Estimated by a model fitted to DFT

## chalcopyrite magnesium germanium phosphide (001) with an A15 Nb3Au(100) overlayer
ML-estimated r2SCAN+rVV10 results
remark: this method failed a lab check: work of separation
interface separation energy: 3.39 J/m2

## tetragonal NaMgAs(001) with an orthorhombic FeAl3Si2(100) overlayer
ML-estimated r2SCAN+rVV10 results
remark: this method failed a lab check: work of separation
interface separation energy: 0.71 J/m2

## rhombohedral copper aluminum oxide (11-20) with a cubic lead selenide (100) overlayer
ML-estimated r2SCAN+rVV10 results
interface separation energy: 0.65 J/m2

## Fm-3m Al(111) on P41212 SiO2(100)
ML-estimated r2SCAN+rVV10 results
remark: this method failed a lab check: work of separation
interface separation energy: 2.04 J/m2

## I4/mcm Ta2B(211) on Pm-3m LaPd3(100)
ML-estimated r2SCAN+rVV10 results
interface separation energy: 4.21 J/m2

## orthorhombic Ag2BaSnS4(010) with a rhombohedral RbDyS2(0001) overlayer
ML-estimated r2SCAN+rVV10 results
interface separation energy: 0.35 J/m2

## tetragonal Pd4Se(110) with a rutile iridium oxide (100) overlayer
ML-estimated r2SCAN+rVV10 results
interface separation energy: 2.57 J/m2

## orthorhombic silver copper sulfide (010) with a δ-Ni2Si(001) overlayer
ML-estimated r2SCAN+rVV10 results
remark: this method failed a lab check: work of separation
interface separation energy: 1.98 J/m2

## cubic PtAl(111) with a bcc lithium(100) overlayer
ML-estimated r2SCAN+rVV10 results
interface separation energy: 2.82 J/m2

## P42/nmc HfO2(001) on Pm-3m ScF3(100)
ML-estimated r2SCAN+rVV10 results
interface separation energy: 1.43 J/m2

## tetragonal pentamolybdenum trisilicide (101) with a hexagonal ruthenium(0001) overlayer
ML-estimated r2SCAN+rVV10 results
interface separation energy: 5.25 J/m2

## trigonal Sb2Te(0001) with a B2 HoRh(111) overlayer
ML-estimated r2SCAN+rVV10 results
interface separation energy: 2.37 J/m2

## rhombohedral Ti8C5(01-15) with a monoclinic Nb6C5(11-1) overlayer
ML-estimated r2SCAN+rVV10 results
interface separation energy: 4.29 J/m2

## indium monoselenide (0001) (P6_3/mmc) with a tetragonal Hf3Si2(110) overlayer
ML-estimated r2SCAN+rVV10 results
remark: this method failed a lab check: work of separation
interface separation energy: 2.43 J/m2

## tetragonal yttrium disilicide (001) with an orthorhombic platinum digermanide (110) overlayer
ML-estimated r2SCAN+rVV10 results
interface separation energy: 1.83 J/m2

## lanthanum(001) in contact with TiAl-ended antiperovskite-type Ti3AlC(111)
ML-estimated r2SCAN+rVV10 results
remark: this method has passed no lab check, and failed one on pairs that react
work of interfacial separation per unit area: 2.53 J/m2

## Pn-3m SiC2N4(100) on P213 RuSi(100)
ML-estimated r2SCAN+rVV10 results
interface separation energy: 1.51 J/m2

## titanium dioxide (100) (P4_2/mnm) with a hexagonal PtSb(10-10) overlayer
ML-estimated r2SCAN+rVV10 results
remark: this method failed a lab check: work of separation
interface separation energy: 0.33 J/m2

## Fm-3m Co2MnSn(100) on Im-3m Cr(100)
ML-estimated r2SCAN+rVV10 results
interface separation energy: 4.77 J/m2

## rhombohedral RbLaO2(10-14) with an α-Pt2Si(112) overlayer
ML-estimated r2SCAN+rVV10 results
remark: this method failed a lab check: work of separation
interface separation energy: 1.08 J/m2

## C15 HfMo2(110) with a hexagonal hafnium(0001) overlayer
ML-estimated r2SCAN+rVV10 results
interface separation energy: 4.3 J/m2

## trigonal CaMg2Sb2(0001) with a cubic YbHg(110) overlayer
ML-estimated r2SCAN+rVV10 results
remark: this method failed a lab check: work of separation
interface separation energy: 1.17 J/m2

## C15 ZrW2(111) with a hexagonal vanadium aluminum carbide (0001) overlayer
ML-estimated r2SCAN+rVV10 results
interface separation energy: 5.54 J/m2

## Ca(111) on HfSi(210) (FeB structure)
ML-estimated r2SCAN+rVV10 results
remark: this method has passed no lab check, and failed one on pairs that react
work of interfacial separation per unit area: 1.86 J/m2